Crystal, Symmetry, Case, Method, Remark, Result
Cu4LiNaP2S8, R3, "interstitial Cu (Cu(i)), in the growth regime where the defect forms most readily", ML-r²SCAN with HSE06 band edges, further charges may be stable, formation energy with Fermi level in mid gap 1.58 eV
dysprosium gallium sulfide (Dy3GaS6), Cmc21, -, ML-r²SCAN, -, formation energy -2.04 eV/atom
RhAu11Si, C2/m, -, ML-r²SCAN, -, plasma frequency 4.98 eV
niobium gallium iron arsenide (Nb5Ga2Fe10As9), P4/mmm, -, ML-r²SCAN, -, bulk modulus 126 GPa
SiTeS glass (atomic ratio Si:Te:S = 26:49:25), -, -, ML-r²SCAN with HSE06's shift, a learned potential made the glass; this method failed a lab check, predicted Tauc gap 1.10 eV
barium rhodium germanide (BaRhGe2), Cmcm, -, ML-r²SCAN, -, plasma frequency 4.08 eV
interface of CdTe0.25S0.75 with Ga0.9375Al0.0625Sb on InP(001), -, -, ML-HSE06 + SOC, this method failed a lab check, electron barrier from the first layer into the second 0.80 eV
interface of LaSc0.25Al0.75O3 with KTaO3 on NaTaO3(001), -, -, an ML model of a dielectric-dependent hybrid + SOC, this method failed a lab check, hole barrier from the first layer into the second 0.24 eV
interface of Al0.1875In0.8125As with Hg0.125Cd0.875S0.6875Se0.3125 on AlP0.875Sb0.125(110), -, -, ML-HSE06 + SOC, this method failed a lab check, electron barrier from the first layer into the second -0.29 eV
interface of SrSnO3 with Pb0.5Ca0.5SnO3 on Sr0.5Pb0.5HfO3(001), -, -, an ML model of a dielectric-dependent hybrid + SOC, this method failed a lab check, hole barrier from the first layer into the second -1.20 eV
TmY5 intermetallic, P-62m, (20-21) facet, ML-r²SCAN, -, surface energy 1.08 J/m2
C7H7Cl2Co, P21/c, -, ML-r²SCAN+rVV10, -, electron effective mass 12.7 m_e
barium tin sulfide (BaSn3S4), R-3m, -, ML-G0W0 with spin-orbit coupling, -, predicted band gap 0.74 eV
CoCuGa5Na4Sn5, P1, -, ML-r²SCAN, -, predicted band gap 0.00 eV
Sc2NiIrAl4 intermetallic, Amm2, (010) facet, ML-r²SCAN, -, work function 3.68 eV
cesium yttrium magnesium selenide (CsYMgSe3), P21/m, "neutral missing Se atom (VSe), selenium chemical potential at its upper limit", ML-r²SCAN+rVV10, -, formation energy 4.32 eV
Pt2AuSi4, C2, -, ML-r²SCAN, -, formation energy -0.36 eV/atom
Bi2Si, I4/mcm, (001) facet, an ML model of the study of adsorption in HSE06+D4 (starting from r²SCAN's structures), -, adsorption energy of CO by HSE06+D4 -0.32 eV
Au(111)–TiB(210) (FeB type) interface, -, -, ML-r²SCAN+rVV10, this method failed a lab check, work of separation 3.13 J/m²
CsGe2K2MgSi2, P212121, -, ML-r²SCAN, -, predicted band gap 1.31 eV
barium phosphide (Ba3P4), Fdd2, -, ML-HSEsol, without LO-TO splitting, highest zone-center phonon 417 cm-1
hafnium iridium iron antimonide (Hf4Ir4FeSb3), P-43m, (111) facet, ML-r²SCAN, -, surface energy 1.84 J/m2
amorphous Si56La33Ti11 oxide, -, -, ML-r²SCAN, a learned potential made the glass, predicted gap with tail states 3.58 eV
Ag3Nb2S5 glass, -, -, ML-r²SCAN with HSE06's shift, a learned potential made the glass; this method failed a lab check, predicted Tauc gap 1.66 eV